Machine-learning estimates, not calculations

corundum (Al2O3), empty Al lattice site directly beside an extra O atom between lattice sites
functional: ML-HSE06
charge-conserving binding energy for v_Al(+2) + O_i(+1) → v_Al–O_i(+3): 1.71 eV